Calculated results with some random noise added

wurtzite GaN (space group P63mc), Fe_Ga-F_i complex
functional: approximate HSE06
remark: Fe_Ga–F_i(+1) can rearrange into a lower defect; Fe_Ga–F_i can rearrange into a lower defect
ε(+1/0) measured down from the conduction band edge: 3.39 eV

zinc-blende GaAs, vacancy on the As sublattice with a single Ga atom replacing As as its nearest neighbour
functional: approximate HSE06
remark: Ga_As–v_As can rearrange into a lower defect
energy of the +2/+1 transition below the conduction band bottom: 1.28 eV